Estimated by a model fitted to DFT

At the estimated DFT-r2SCAN level, Ni migration by the vacancy mechanism in ZrO2 (P21/c) (monoclinic, on Zr's site, paired with a vacancy of Zr, charge +2) shows a migration barrier of 3.06 eV.